Estimates from a network trained on simulations for possibly hypothetical materials (not first-principles results):

Within ML-r2SCAN+rVV10 with HSE06 band edges, Tl (0001) bonded to corundum-type In₂O₃ (112̄0) is found to have an electron barrier of -0.6 eV.
Ir (001) bonded to Li₂O (110) was studied in ML-r2SCAN+rVV10 with HSE06 band edges, where its electron barrier equals 3.8 eV.
Ag (001) bonded to CuAlO₂ (011̄2) was studied in ML-r2SCAN+rVV10 with HSE06 band edges, where its electron barrier equals 1.4 eV.
Ta (110) bonded to Bi₂O₃ (1̄01) was studied in ML-r2SCAN+rVV10 with HSE06 band edges, where its electron barrier equals 1.2 eV.
Within ML-r2SCAN+rVV10 with HSE06 band edges, Ni (111) bonded to LiYF₄ (101) is found to have an electron barrier of 4.3 eV.
Rh (001) bonded to LaOBr (001) was studied in ML-r2SCAN+rVV10 with HSE06 band edges, where its electron barrier equals 1.7 eV.
Within ML-r2SCAN+rVV10 with HSE06 band edges, CuZn (110) bonded to LaGaO₃ (120) is found to have an electron barrier of 2.4 eV.
Within ML-r2SCAN+rVV10 with HSE06 band edges, Pd (111) bonded to ZnO (101̄0) is found to have an electron barrier of 0.7 eV.